Surrogate-model predictions

| formula | theory | remark | ideal work of separation (W<sub>sep</sub>) [J/m2] |
|---|---|---|---|
| NaF(100)/BaTiF<sub>6</sub>(11-20) interface | ML-estimated r²SCAN+rVV10 | - | 0.3 |
| P63/mmc Tc(0001) on Pnma Sr3SiO(100) | ML-estimated r²SCAN+rVV10 | this method failed a lab check: work of separation | 1.69 |
| Sr<sub>2</sub>Ta<sub>2</sub>O<sub>7</sub>(010)/tetragonal BaTiO<sub>3</sub>(100) interface | ML-estimated r²SCAN+rVV10 | - | 1.42 |
| YPd<sub>3</sub>(100)/tetragonal BaTiO<sub>3</sub>(100) interface | ML-estimated r²SCAN+rVV10 | this method failed a lab check: work of separation | 2.99 |